ML estimates for possibly hypothetical materials.

AlN (space group P63mc, #186), magnesium incorporated on the aluminum sublattice (Mg_Al)
functional: ML-r²SCAN with HSE06 band edges
remark: further charges may be stable
trap level Et − Ev (1−/0): 0.95 eV

Al6Ge5 (space group R-3c, #167), gallium incorporated on the germanium sublattice (Ga_Ge)
functional: ML-HSE06
remark: further charges may be stable
trap level Et − Ev (1−/0): 0.00 eV

SrCa2P2 (space group P-3m1, #164), lithium incorporated on the calcium sublattice (Li_Ca)
functional: ML-r²SCAN+rVV10 with HSE06 band edges
remark: further charges may be stable
trap level Et − Ev (1−/0): 0.38 eV

Pb2NbO2(SeO3)2Cl (space group P21, #4), sulfur incorporated on the chlorine sublattice (S_Cl)
functional: ML-r²SCAN with HSE06 band edges
remark: further charges may be stable
trap level Et − Ev (1−/0): 1.74 eV

CdZnSe2 (space group Cm), As on Se's site
functional: ML-r²SCAN+rVV10 with HSE06 band edges
remark: further charges may be stable
trap level Et − Ev (1−/0): 0.56 eV

ZnS (space group I41/acd, #142), zinc on the sulfur site (Zn_S)
functional: ML-DD-RSH-CAM
remark: further charges may be stable
trap level Et − Ev (1−/0): 3.46 eV

chalcopyrite ZnSiSb2, silicon on the antimony site (Si_Sb)
functional: ML-HSE06
remark: further charges may be stable
trap level Et − Ev (1−/0): 0.02 eV

RhSbS3 (space group Pnma, #62), manganese incorporated on the rhodium sublattice (Mn_Rh)
functional: ML-HSE06
remark: further charges may be stable
trap level Et − Ev (1−/0): 0.42 eV